## Ca2RhAu3Zn4 (space group P-4m2, no. 115)
ML-r²SCAN results
hyperbolic bandwidth: 0.000 eV

## Zr5Ge3N6 (space group Cmcm, no. 63)
ML-r²SCAN results
hyperbolic bandwidth: 0.385 eV

## MoSi12 (space group I4/mmm, no. 139)
ML-r²SCAN results
hyperbolic bandwidth: 0.000 eV

## Rh6Zn5Pt (space group Immm)
ML-r²SCAN results
hyperbolic bandwidth: 0.000 eV

## Ca4PtAg3 (space group Pmm2, no. 25)
ML-r²SCAN results
hyperbolic bandwidth: 0.000 eV

## Sc6RhP2Se3 (space group C2/m, no. 12)
ML-r²SCAN results
hyperbolic bandwidth: 0.000 eV

## Li4In5Ga (space group C2/m)
ML-r²SCAN results
hyperbolic bandwidth: 0.000 eV

## La3YMn4Zn12 (space group Cmcm, no. 63)
ML-r²SCAN results
hyperbolic bandwidth: 0.000 eV

## UYTe (space group I4/mmm, no. 139)
ML-r²SCAN results
hyperbolic bandwidth: 0.000 eV

## Ca2ScPt (space group Amm2)
ML-r²SCAN results
hyperbolic bandwidth: 0.000 eV

## ordered Sr0.5Ca0.5Mg2Ga5Ag2 (space group P-3m1, no. 164)
ML-r²SCAN results
hyperbolic bandwidth: 0.000 eV

## Ba2Au3Zn4Bi (space group P-4m2, no. 115)
ML-r²SCAN results
hyperbolic bandwidth: 0.000 eV

## Rh2AuGa (space group P4/mmm, no. 123)
ML-r²SCAN results
hyperbolic bandwidth: 0.000 eV

## As6RhTe5 (space group P3m1, no. 156)
ML-r2SCAN+rVV10 results
hyperbolic bandwidth: 0.000 eV

## Sc2Zn7GaPd3Au6 (space group P-3m1, no. 164)
ML-r²SCAN results
hyperbolic bandwidth: 0.000 eV

## Zr5FeZn4 (space group P4/mmm, no. 123)
ML-r²SCAN results
hyperbolic bandwidth: 0.000 eV

## BaCaSi4Ni2 (space group P-6)
ML-r²SCAN results
hyperbolic bandwidth: 0.000 eV

## Y6Hf4Ti5Zn6Sn4 (space group Immm, no. 71)
ML-r²SCAN results
hyperbolic bandwidth: 0.000 eV

## Ti6ZnAl (space group P-6m2, no. 187)
ML-r²SCAN results
hyperbolic bandwidth: 0.000 eV

## La6Fe10Ge5Pd4 (space group P2221)
ML-r²SCAN results
hyperbolic bandwidth: 0.000 eV

## Hf6Sc8Sn3N5 (space group Cccm, no. 66)
ML-r²SCAN results
hyperbolic bandwidth: 0.000 eV

## Sr2CoIrZn6 (space group R-3m, no. 166)
ML-r²SCAN results
hyperbolic bandwidth: 0.000 eV

## BiO2 (space group I4/m)
ML-r²SCAN results
hyperbolic bandwidth: 0.038 eV

## LaPd4Zn (space group Pmma)
ML-r²SCAN results
hyperbolic bandwidth: 0.000 eV

## TiZr2N3 (space group Immm, no. 71)
ML-r²SCAN results
hyperbolic bandwidth: 0.000 eV

## Ca2SnBi (space group P4/mmm, no. 123)
ML-r2SCAN+rVV10 results
hyperbolic bandwidth: 0.733 eV

## Y6As2PS3 (space group C2/m)
ML-r²SCAN results
hyperbolic bandwidth: 0.000 eV

## BaPt2Zn3 (space group P6/mmm, no. 191)
ML-r²SCAN results
hyperbolic bandwidth: 0.000 eV

## La6FeS5 (space group C2/m)
ML-r2SCAN+rVV10 results
hyperbolic bandwidth: 0.000 eV

## LiMn2Te4 (space group Imma, no. 74)
ML-r²SCAN results
hyperbolic bandwidth: 0.000 eV

## Sc3Pt4In4 (space group Immm, no. 71)
ML-r²SCAN results
hyperbolic bandwidth: 0.000 eV

## Al6FeRh (space group I4/mmm, no. 139)
ML-r²SCAN results
hyperbolic bandwidth: 0.000 eV